Surrogate-model predictions

## monoclinic ZrO2 (P2_1/c), complex of a vanadium interstitial and an O-site vacancy
surrogate HSE results
E_bind for (V(O)-vanadium(i))[2-] formed from V(O)[-] + vanadium(i)[-] (positive if bound): 1.3 eV

## AlN, vanadium in an interstitial position next to a Zn-on-Al substitution
ML-hybrid DFT (HSE06) results
binding energy (positive if they attract) (Zn_Al(-1) + vanadium_i(+3) → Zn_Al–vanadium_i(+2)): 2.27 eV

## corundum (Al2O3), 1NN complex of interstitial Cu with Se substituting for O
ML-estimated HSE06 results
binding energy (positive if they attract) (between neutral defects): 0.76 eV

## diamond cubic Si (Fd-3m), interstitial F next to interstitial N
ML-HSE06 results
equilibrium binding energy at mid-gap: 1.86 eV

## 3C-SiC, 1NN complex of the Cl_Si substitutional defect with substitutional P on the Si site
surrogate HSE06 results
complex binding energy for total charge +1: 0.44 eV

## hexagonal GaN, single Li interstitial adjacent to Ag substituting for Ga
ML-predicted HSE06 results
neutral-state association energy: 3.16 eV

## β-Ga2O3, In on Ga's site next to Sc on Ga's site
ML-HSE06 results
complex binding energy for total charge 0: 0.01 eV

## zinc-blende SiGe (F-43m), vanadium (V, which isn't a vacancy) on Ge's site next to vanadium (V, which isn't a vacancy) on Si's site, an ordered alloy
ML-estimated HSE06 hybrid DFT results
binding energy (positive if they attract) (between neutral defects): 1.25 eV